Learned estimates of DFT results (not simulated directly):

| compound | space group | case | theory | remark | result |
|---|---|---|---|---|---|
| Be2TeSe | P41212 | interstitial Ta | an ML model of the study of a defect (r2SCAN, against HSE06's band edges) | further charges may be stable | defect formation enthalpy at mid-gap EF under the growth conditions most favourable to the defect 4.24 eV |
| Ga₂SeS₂ | Cc, no. 9 | point defect v_Ga, in the growth that favours it most | ML-r2SCAN+rVV10 with HSE06 band edges | further charges may be stable | E_form (EF at midgap) 1.74 eV |
| SiC | P63mc | interstitial Si, in the growth that favours it most | ML-r2SCAN with HSE06 band edges | further charges may be stable | E_form (EF at midgap) 8.00 eV |
| Mg4CdS5 | I-4m2 | Li on Cd's site, in the growth that favours it most | ML-r2SCAN with HSE06 band edges | further charges may be stable | E_form (EF at midgap) 0.26 eV |
| HgZnBr₄ | I4̄, no. 82 | point defect S_Br | an ML model of the study of a defect (r2SCAN+rVV10, against HSE06's band edges) | further charges may be stable | defect formation enthalpy at mid-gap EF under the growth conditions most favourable to the defect 1.44 eV |
| Ge₂WO₇ | P1̄, no. 2 | point defect Geᵢ, in the growth that favours it most | ML-r2SCAN with HSE06 band edges | further charges may be stable | E_form (EF at midgap) -1.32 eV |
| AgAlS₂ | I4̄2d, no. 122 | point defect v_Ag, in the growth that favours it most | ML-r2SCAN with HSE06 band edges | further charges may be stable | E_form (EF at midgap) -0.16 eV |
| Sr3SnTe4 | R3m | Sn on Te's site, in the growth that favours it most | ML-r2SCAN+rVV10 with HSE06 band edges | further charges may be stable | E_form (EF at midgap) 2.25 eV |
| TeO₂ | Pbca, no. 61 | point defect Al_Te, in the growth that favours it most | ML-r2SCAN+rVV10 with HSE06 band edges | further charges may be stable | E_form (EF at midgap) 1.90 eV |
| Ga₄SnO₇ | Pmn2₁, no. 31 | point defect Mg_Ga, in the growth that favours it most | ML-r2SCAN with HSE06 band edges | further charges may be stable | E_form (EF at midgap) 1.08 eV |
| AgIn₃As₂Te₂ | P4̄m2, no. 115 | point defect Feᵢ | an ML model of the study of a defect (r2SCAN+rVV10, against HSE06's band edges) | further charges may be stable | defect formation enthalpy at mid-gap EF under the growth conditions most favourable to the defect 1.91 eV |
| FrBiO₃ | R3̄, no. 148 | point defect C_O, in the growth that favours it most | ML-r2SCAN with HSE06 band edges | further charges may be stable | E_form (EF at midgap) 5.38 eV |
| Ga₈SbAs₇ | F4̄3m, no. 216 | point defect Hᵢ | an ML model of the study of a defect (r2SCAN, against HSE06's band edges) | further charges may be stable | defect formation enthalpy at mid-gap EF under the growth conditions most favourable to the defect 2.04 eV |
| BiInSn₂Te₅ | Cmc2₁, no. 36 | point defect v_Bi, in the growth that favours it most | ML-r2SCAN with HSE06 band edges | further charges may be stable | E_form (EF at midgap) 0.52 eV |
| La₃InO₆ | Cmc2₁, no. 36 | point defect Zn_O, in the growth that favours it most | ML-r2SCAN with HSE06 band edges | further charges may be stable | E_form (EF at midgap) 1.65 eV |
| NbON | P2₁/c, no. 14 | point defect Alᵢ | an ML model of the study of a defect (r2SCAN, against HSE06's band edges) | further charges may be stable | defect formation enthalpy at mid-gap EF under the growth conditions most favourable to the defect 1.06 eV |
| AgAlGeTe₄ | I4̄, no. 82 | point defect Sb_Ge, in the growth that favours it most | ML-r2SCAN+rVV10 with HSE06 band edges | further charges may be stable | E_form (EF at midgap) 0.91 eV |
| SnGe₇ | P4̄3m, no. 215 | point defect Ga_Ge | an ML model of the study of a defect (r2SCAN, against HSE06's band edges) | further charges may be stable | defect formation enthalpy at mid-gap EF under the growth conditions most favourable to the defect 0.01 eV |
| BaTlSeF | P4/nmm, no. 129 | point defect Hᵢ, in the growth that favours it most | ML-r2SCAN with HSE06 band edges | further charges may be stable | E_form (EF at midgap) 1.65 eV |
| LuAgMg₂S₄ | Cmmm, no. 65 | point defect Sᵢ | an ML model of the study of a defect (r2SCAN+rVV10, against HSE06's band edges) | further charges may be stable | defect formation enthalpy at mid-gap EF under the growth conditions most favourable to the defect 1.79 eV |
| NaDyH₃Pb₃Br₃O₅ | C2/m, no. 12 | point defect Br_Pb, in the growth that favours it most | ML-r2SCAN with HSE06 band edges | further charges may be stable | E_form (EF at midgap) 1.68 eV |
| Ba₃Lu₂Bi₂O₁₁ | C2/c, no. 15 | point defect Pb_Lu, in the growth that favours it most | ML-r2SCAN with HSE06 band edges | further charges may be stable | E_form (EF at midgap) 0.00 eV |
| BaZn2O3 | Immm | N on O's site, in the growth that favours it most | ML-r2SCAN with HSE06 band edges | further charges may be stable | E_form (EF at midgap) 2.16 eV |
| Si₂Bi₃Sb₃W₃O₂₂ | P1̄, no. 2 | point defect Sb_W, in the growth that favours it most | ML-r2SCAN with HSE06 band edges | further charges may be stable | E_form (EF at midgap) 1.07 eV |